Y5SiTe4 (space group I4/m, no. 87), (100)-oriented surface | ML-r2SCAN+rVV10 | work function 3.0 eV